| formula | space group | case | method | result |
|---|---|---|---|---|
| GeO₃Se₄Si₃Y₆ | P-31m | (0001) face | ML-RPBE | adsorption energy of H by RPBE 0.10 eV |
| Al₁₅Se₈ | P3m1 | (0001) face | an ML model of the study of adsorption in HSE06 (starting from r2SCAN's structures) | adsorption energy of H by HSE06 -0.33 eV |
| AsKS₃ | P2₁ | (001) face | an ML model of the study of adsorption in HSE06 (starting from r2SCAN's structures) | adsorption energy of N by HSE06 2.06 eV |
| Ga₂O₆Sr₃ | I4/mmm | (101) face | an ML model of the study of adsorption in HSE06+D4 (starting from r2SCAN's structures) | adsorption energy of OH by HSE06+D4 1.10 eV |
| C₄O₄Ti₆Tl | Pmmn | (010) face | an ML model of the study of adsorption in HSE06 (starting from r2SCAN+rVV10's structures) | adsorption energy of H by HSE06 0.38 eV |
| Ti3S4 | C2/m | (20-1) surface | an ML model of the study of adsorption in HSE06+D4 (starting from r2SCAN's structures) | adsorption energy of O by HSE06+D4 -0.39 eV |
| C₂NiTi₄ | Cmcm | (001) face | ML-RPBE | adsorption energy of N by RPBE -2.58 eV |
| GeMn₃Zr₄ | I4/mmm | (001) face | an ML model of the study of adsorption in HSE06 (starting from r2SCAN's structures) | adsorption energy of H by HSE06 -0.91 eV |
| GeRu₂Sn | Fm-3m | (110) face | ML-RPBE | adsorption energy of N by RPBE 0.51 eV |
| Ag₂Er₅Os₃ | P4/mmm | (001) face | an ML model of the study of adsorption in HSE06+D4 (starting from r2SCAN+rVV10's structures) | adsorption energy of O by HSE06+D4 -2.39 eV |
| C₃Hf₂Mn₅ | P4mm | (001) face | an ML model of the study of adsorption in HSE06+D4 (starting from r2SCAN+rVV10's structures) | adsorption energy of H by HSE06+D4 -0.63 eV |
| MgMn₂Sb₂ | P-3m1 | (11-20) face | an ML model of the study of adsorption in HSE06+D4 (starting from r2SCAN+rVV10's structures) | adsorption energy of S by HSE06+D4 -1.27 eV |